Machine-learning estimates, not calculations

Task: estimate the ML-HSE06 result for Be on Hf's site next to interstitial C in monoclinic HfO2.
Answer: binding energy (Fermi level at mid-gap) 4.68 eV

Task: estimate the ML-HSE06 result for vacancy-mediated copper diffusion in SiC (P63mc) (4H, on Si's site, paired with a vacancy of Si, charge -1).
Answer: migration barrier 4.38 eV

Q: What does surrogate HSE06 give for P on the N sublattice next to O at an interstitial site in wurtzite GaN (P63mc)?
A: The binding energy (attraction positive) for P_N(0) + O_i(-2) → P_N–O_i(-2) is 0.18 eV.

Q: What does ML-HSE06 give for the Ta_Zn substitutional defect paired with F on the O sublattice at nearest-neighbour distance in InGaZnO4 (P2/m) (an ordered alloy) (remark: shallow levels aren't counted)?
A: The ε(+4/+3) − E_V is 2.08 eV.

Task: estimate the estimated HSE06 result for Te on Si's site next to interstitial Li in silicon.
Answer: defect-pair binding energy for Te_Si(0) + Li_i(+1) → Te_Si–Li_i(+1) 0.43 eV

Task: estimate the ML-estimated r2SCAN result for Nb on Ga moving with a neighbouring V_Ga with charge -1 in β-Ga2O3.
Answer: migration barrier 2.59 eV

Q: What does estimated r2SCAN give for mobile interstitial Pt in charge state 0 in In2O3 (Ia-3) (bixbyite)?
A: The energy barrier for diffusion (excluding formation) is 1.45 eV.

Q: What does ML-predicted HSE06 give for one Mo atom in place of a host Zr atom adjacent to a single W atom replacing Zr in monoclinic ZrO2?
A: The binding energy of the pair in charge state +3 is -0.16 eV.

Task: estimate the ML-predicted HSE06 result for Mg on B's site next to interstitial Ni in h-BN.
Answer: pair binding energy at total charge +1 2.51 eV

Q: What does ML-r2SCAN give for mobile interstitial Cr with charge 0 in WSe2 (bulk 2H)?
A: The activation energy for migration is 1.07 eV.

Q: What does surrogate HSE06 give for the F_O-Li_i pair in alpha-quartz SiO2 (P3221)?
A: The neutral binding energy is 4.28 eV.

Task: estimate the ML-estimated HSE06 result for Sc at a site normally held by C and B occupying one C site side by side in C (Fd-3m) (remark: shallow levels aren't counted).
Answer: transition level above valence band (+1/0) 0.69 eV

Q: What does ML-predicted HSE06 give for yttrium substituting for aluminum paired with interstitial manganese in α-Al2O3?
A: The complex binding energy, Y_Al(0) + Mn_i(0) → Y_Al–Mn_i(0) is 0.35 eV.

Task: estimate the estimated HSE06 result for a complex of Li at a site normally held by Cd and a vacant Cd site at nearest-neighbour separation in zinc-blende CdTe (remark: shallow levels aren't counted).
Answer: thermodynamic -1/-3 level above the valence band 0.96 eV

Q: What does surrogate HSE06 give for the La_Al-Si_As pair in zinc-blende AlAs?
A: The defect-pair binding energy for La_Al(0) + Si_As(-1) → La_Al–Si_As(-1) is -0.02 eV.

Q: What does ML-HSE06 give for the 1NN complex of Ti substituting for Hf with the Ta-on-Hf substitution in HfZrO4 (Pc) (an ordered alloy)?
A: The complex binding energy for total charge +3 is -0.07 eV.